# Approximate values from a learned model for real and hypothetical materials

Compound & Theory & Remark & Density (d) [g/cm³] \\
\hline
non-crystalline silicon boron oxynitride (Si$_{0.77}$B$_{0.23}$O$_{1.126}$N$_{0.506}$) & ML-r2SCAN+rVV10 & a learned potential made the glass & 2.36 \\
non-crystalline Ta$_{0.38}$Nb$_{0.28}$Zr$_{0.24}$Mg$_{0.1}$O$_{2.23}$ & ML-r2SCAN+rVV10 & a learned potential made the glass & 5.98 \\
non-crystalline Se$_{0.73}$Si$_{0.2}$In$_{0.07}$ & ML-r2SCAN+rVV10 & a learned potential made the glass & 3.86 \\
non-crystalline Se$_{0.38}$As$_{0.37}$Ge$_{0.25}$ & ML-r2SCAN+rVV10 & a learned potential made the glass & 4.56 \\
amorphous Te39Ti32Nb29 oxide & ML-r2SCAN+rVV10 & a learned potential made the glass & 4.75 \\
non-crystalline Sb$_{0.37}$S$_{0.25}$Se$_{0.22}$Ge$_{0.16}$ & ML-r2SCAN+rVV10 & a learned potential made the glass & 4.72 \\
amorphous Sc95Co5 oxide & ML-r2SCAN+rVV10 & a learned potential made the glass & 3.92 \\
non-crystalline S$_{0.55}$As$_{0.25}$Se$_{0.2}$ & ML-r2SCAN+rVV10 & a learned potential made the glass & 3.13 \\
non-crystalline Ge$_{0.45}$Al$_{0.4}$Ti$_{0.15}$O$_{1.8}$ & ML-r2SCAN+rVV10 & a learned potential made the glass & 3.76 \\
non-crystalline P$_{0.31}$Te$_{0.31}$Se$_{0.24}$As$_{0.14}$ & ML-r2SCAN+rVV10 & a learned potential made the glass & 4.50 \\
non-crystalline zinc indium tin oxide (In/(Zn+In+Sn) = 0.13, Sn/(Zn+In+Sn) = 0.1) & ML-r2SCAN+rVV10 & a learned potential made the glass & 5.96 \\
non-crystalline aluminum silicon oxynitride (Al$_{0.54}$Si$_{0.46}$O$_{1.195}$N$_{0.357}$) & ML-r2SCAN+rVV10 & a learned potential made the glass & 2.87 \\